Machine-learning estimates, not calculations

According to ML-HSE06, a Zn interstitial beside a Ge atom occupying a Zn site in wurtzite ZnO has a stabilization energy of the pair in Ge_Zn(+2) + Zn_i(+2) → Ge_Zn–Zn_i(+4) of -1.79 eV.